Properties predicted by machine learning for materials that may not exist:

compound, symmetry, functional, maximum longitudinal piezoelectric stress coefficient [C m⁻²]
Li2Cu2TiS4, I-42m, ML-DFT-r2SCAN, 0.13
GaO2, No. 26, ML-DFT-r2SCAN, 1.09
Ca2Al2GeO7, P21, ML-DFT-r2SCAN, 0.31
SrPrMgRuO6, No. 7, ML-r²SCAN and HSE06, 0.25
BaCu2NpS4, I422, ML-DFT-r2SCAN, 0.11
Al2TlFe3Ni3O12, Pm, ML-r²SCAN+U and HSE06, 0.43
CsNdSiTe4, No. 4, ML-r²SCAN+rVV10 and r²SCAN, 0.25
KHTeOF4, P21, ML-DFT-r2SCAN, 0.18
AgTaN2, No. 122, ML-DFT-r2SCAN, 0.20
ZnMnAl4Se8, No. 216, ML-r²SCAN and HSE06, 0.05
CuAuGa2S4, I-4, ML-r²SCAN+rVV10 and r²SCAN, 0.27
Cd4TeSe2S, No. 121, ML-r²SCAN+rVV10 and r²SCAN, 0.24
strontium oxychloride, No. 186, ML-r²SCAN+rVV10 and r²SCAN, 0.22
bismuth telluride, No. 36, ML-r²SCAN+rVV10 and r²SCAN, 0.39
AgScSiS4, No. 82, ML-DFT-r2SCAN, 0.22
Sc3MnGaO7, No. 173, ML-r²SCAN and HSE06, 0.51
InAsS4, No. 112, ML-r²SCAN+rVV10 and r²SCAN, 0.14
AgHoSeTe, R3m, ML-DFT-r2SCAN, 0.30
LiCdZnInTe4, No. 82, ML-r²SCAN+rVV10 and r²SCAN, 0.07
K2TaMnNbO7, No. 1, ML-r²SCAN+U and HSE06, 1.60
BaBeB5O7F5, No. 36, ML-DFT-r2SCAN, 0.31
LSO, No. 36, ML-DFT-r2SCAN, 0.53
WSb2O6, P1, ML-DFT-r2SCAN, 4.15
SrAu2GeS4, No. 23, ML-r²SCAN+rVV10 and r²SCAN, 0.42
Ag2HgSiSe2Te2, No. 5, ML-DFT-r2SCAN, 0.58
BiMg2NaO6, R3, ML-DFT-r2SCAN, 0.46
ZnP10Se6S12, P2221, ML-r²SCAN+rVV10 and HSE06, 0.04
KAlP2S6, No. 5, ML-r²SCAN+rVV10 and r²SCAN, 0.12
Hg2SnSiP4, I-4, ML-DFT-r2SCAN, 0.18
praseodymium formate, No. 160, ML-DFT-r2SCAN, 0.39
Sr4Mg6Tc3Pt2O20, No. 1, ML-r²SCAN+U and HSE06, 0.51
CoMnMo2O6, No. 146, ML-r²SCAN+U and HSE06, 0.60